Calculated results with some random noise added

The Ge_Al-Vac_Al associate in AlN was studied in approximate HSE06 hybrid DFT (remark: v_Al can rearrange into a lower defect), where its binding energy Eb (Ge_Al^{•} + Vac_Al′ -> (Ge_Al–Vac_Al)^{×}, positive if bound) equals 0.84 eV.

Within approximate HSE06 hybrid DFT, the Mg_Hf-Nb_Hf associate in monoclinic HfO2 in P21/c, monoclinic is found to have a binding energy Eb (Mg_Hf′′ + Nb_Hf^{×} -> (Mg_Hf–Nb_Hf)′′, positive if bound) of 0 eV.

Within approximate HSE06 hybrid DFT, the Y_Ca-Vac_Ca associate in fluorite CaF2 is found to have a binding energy Eb (Y_Ca^{•} + Vac_Ca′ -> (Y_Ca–Vac_Ca)^{×}, positive if bound) of 0.78 eV.

Within approximate HSE06 hybrid DFT, the F_O-N_O associate in rhombohedral perovskite LaAlO3 is found to have a binding energy Eb (F_O^{•} + N_O^{•••} -> (F_O–N_O)^{••••}, positive if bound) of -0.21 eV.

Within approximate HSE06 hybrid DFT, the Ga_Zn-Vac_O associate in InGaZnO4 in P2/m, monoclinic (long-range-ordered alloy) is found to have a binding energy Eb (neutral pair from neutral constituents, positive if bound) of -0.46 eV.

The C_O-C_O associate in beta-Ga2O3 in C2/m, monoclinic was studied in approximate HSE06 hybrid DFT (remark: the host may rearrange around C_O(+2)), where its binding energy Eb (C_O^{×} + C_O^{••} -> (C_O–C_O)^{••}, positive if bound) equals 3.18 eV.

Within approximate HSE06 hybrid DFT, Pt on Si's site next to interstitial F in diamond cubic Si in Fd-3m is found to have a binding energy Eb (Pt_Si^{×} + F_i′ -> (Pt_Si–F_i)′, positive if bound) of 1.23 eV.

N on O's site next to Si on Zr's site in monoclinic ZrO2 in P21/c was studied in approximate HSE06 hybrid DFT (remark: N_O–Si_Zr(+5) can rearrange into a lower defect; N_O–Si_Zr(+5) may not be converged), where its binding energy Eb (N_O^{•••••} + Si_Zr^{×} -> (N_O–Si_Zr)^{•••••}, positive if bound) equals 2.08 eV.

Within approximate HSE06 hybrid DFT, the Ga_Al-Ti_Al associate in corundum (Al2O3) is found to have a binding energy Eb (neutral pair from neutral constituents, positive if bound) of -0.54 eV.

The Ge_Si-Vac_Si associate in α-quartz SiO2 in P3221, trigonal was studied in approximate HSE06 hybrid DFT (remark: Ge_Si–v_Si(-2) can rearrange into a lower defect; Ge_Si–v_Si(-2) may not be converged; Ge_Si–v_Si can rearrange into a lower defect; the host may rearrange around v_Si(-2)), where its binding energy Eb (Ge_Si^{×} + Vac_Si′′ -> (Ge_Si–Vac_Si)′′, positive if bound) equals 0.68 eV.

The Ta_W-Vac_W associate in 2H-WSe2 in P63/mmc, hexagonal was studied in approximate HSE06 hybrid DFT, where its binding energy Eb (Ta_W′ + Vac_W′ -> (Ta_W–Vac_W)′′, positive if bound) equals -0.29 eV.

Within approximate HSE06 hybrid DFT, the Si_Ge-Y_Ge associate in quartz-type GeO2 (remark: Si_Ge–Y_Ge can rearrange into a lower defect; Y_Ge can rearrange into a lower defect) is found to have a binding energy Eb (Si_Ge^{×} + Y_Ge^{×} -> (Si_Ge–Y_Ge)^{×}, positive if bound) of 0.03 eV.

The Al_Si-C_i associate in 4H-SiC in P63mc, hexagonal was studied in approximate HSE06 hybrid DFT, where its binding energy Eb (Al_Si′ + C_i^{•} -> (Al_Si–C_i)^{×}, positive if bound) equals 1.18 eV.

Within approximate HSE06 hybrid DFT, the N_Ge-S_Ge associate in Ge is found to have a binding energy Eb (N_Ge^{×} + S_Ge^{•} -> (N_Ge–S_Ge)^{•}, positive if bound) of 2.01 eV.

Within approximate HSE06 hybrid DFT, the Si_Ga-Sn_Ga associate in GaAs is found to have a binding energy Eb (neutral pair from neutral constituents, positive if bound) of -0.28 eV.

The P_S-Ti_Mo associate in molybdenite (MoS2) in P63/mmc, hexagonal was studied in approximate HSE06 hybrid DFT (remark: P_S–Ti_Mo(-3) may not be converged), where its binding energy Eb (Fermi level at the conduction band minimum, positive if bound) equals -1.52 eV.

Within approximate HSE06 hybrid DFT, Cd on In's site next to interstitial H in zinc-blende InP in F-43m is found to have a binding energy Eb (Fermi level in the middle of the gap, positive if bound) of 0.6 eV.

The Mg_Hf-Y_Zr associate in ordered Hf0.5Zr0.5O2 in Pc, monoclinic (long-range-ordered alloy) was studied in approximate HSE06 hybrid DFT, where its binding energy Eb (Fermi level in the middle of the gap, positive if bound) equals -0.3 eV.

Within approximate HSE06 hybrid DFT, the La_Hf-P_Si associate in HfSiO4 in I41/amd, tetragonal is found to have a binding energy Eb (neutral pair from neutral constituents, positive if bound) of 6.6 eV.

The Be_B-Si_B associate in cubic BN was studied in approximate HSE06 hybrid DFT, where its binding energy Eb (Fermi level at the conduction band minimum, positive if bound) equals 0.95 eV.

The As_C-Be_C associate in cubic diamond (C) was studied in approximate HSE06 hybrid DFT, where its binding energy Eb (As_C^{•} + Be_C^{×} -> (As_C–Be_C)^{•}, positive if bound) equals 2.25 eV.

The B_Ge-H_i associate in zinc-blende Si0.5Ge0.5 in F-43m, cubic (long-range-ordered alloy) was studied in approximate HSE06 hybrid DFT, where its binding energy Eb (B_Ge′ + H_i^{•} -> (B_Ge–H_i)^{×}, positive if bound) equals 0.7 eV.

Within approximate HSE06 hybrid DFT, the Al_Ga-Mg_Ga associate in GaN is found to have a binding energy Eb (Fermi level in the middle of the gap, positive if bound) of 0.32 eV.

Si on As's site next to a vacancy of As in cubic BAs in F-43m was studied in approximate HSE06 hybrid DFT (remark: Si_As–v_As(0) can rearrange into a lower defect; v_As(+1) can rearrange into a lower defect), where its binding energy Eb (Si_As′ + Vac_As^{•} -> (Si_As–Vac_As)^{×}, positive if bound) equals 0.19 eV.